{"formula": "Y4LuAl5", "sg": "P4/mmm", "xc": "ML-DFT (r2SCAN)", "imaginary part of the dielectric constant due to interband transitions at 1.5 eV": 38.7}
{"formula": "Ca3Si2SnPd3", "sg": "Pnma", "xc": "ML-DFT (r2SCAN)", "imaginary part of the dielectric constant due to interband transitions at 1.5 eV": 14.9}
{"formula": "Zn5Mn6Ge6", "sg": "Im-3m", "xc": "ML-DFT (r2SCAN)", "imaginary part of the dielectric constant due to interband transitions at 1.5 eV": 25.8}
{"formula": "Ba3In4Sn2", "sg": "C2/m", "xc": "ML-DFT (r2SCAN)", "imaginary part of the dielectric constant due to interband transitions at 1.5 eV": 19.4}